ML estimates for known or invented materials (not simulated directly).

With ML-r²SCAN, we obtain for Sc<sub>16</sub>N<sub>5</sub>O<sub>5</sub> (space group Immm, #71) a rigidity modulus of 87 GPa.